Estimated by a model fitted to DFT

diamond cubic Si, Si interstitial paired with the P_Si substitutional defect at nearest-neighbour distance
functional: surrogate HSE06
binding energy of the 0 complex: 1.2 eV

sapphire (Al2O3), interstitial O atom with Ba substituting for Al as its nearest neighbour
functional: estimated HSE06
binding energy (positive if they attract) (Ba_Al(0) + O_i(0) → Ba_Al–O_i(0)): 1.42 eV